Estimated by a model fitted to DFT

We ran ML-r2SCAN+rVV10 on a cubic FeNi3 (110)/tetragonal CuAl2 (110) stack and found that its ideal work of separation is 4.2 J m-2.

When a cubic NbO (110)/monoclinic SrBi2O4 (100) stack is calculated with ML-r2SCAN+rVV10 (remark: this method failed a lab check: work of separation), the ideal work of separation is 1.1 J m-2.

When a cubic ZnTe (110)/cubic CdSe (110) stack is calculated with ML-r2SCAN+rVV10, the ideal work of separation is 0.9 J m-2.

We ran ML-r2SCAN+rVV10 on a cubic LaPd3 (100)/orthorhombic As2O5 (100) stack (remark: this method failed a lab check: work of separation) and found that its ideal work of separation is 3.5 J m-2.

When Fddd RuAl2(001) on R-3c IrF3(01-12) is calculated with ML-r2SCAN+rVV10, the ideal work of separation is 1.9 J m-2.

When Pnma PtSi(100) on P63/mmc Re(10-11) is calculated with ML-r2SCAN+rVV10, the ideal work of separation is 4.1 J m-2.

When a trigonal SiTe2 (01-11)/orthorhombic BaSiN2 (010) stack is calculated with ML-r2SCAN+rVV10 (remark: this method failed a lab check: work of separation), the ideal work of separation is 0.5 J m-2.

When a hexagonal BeO (10-10)/cubic CsH (100) stack is calculated with ML-r2SCAN+rVV10, the ideal work of separation is 0.6 J m-2.